Estimated by a model fitted to DFT

We ran ML-predicted HSE06 on vacancy-mediated manganese diffusion in CdTe (space group F-43m) (zinc-blende, on Cd's site, paired with a vacancy of Cd, charge -2) and found that its diffusion barrier is 1.27 eV.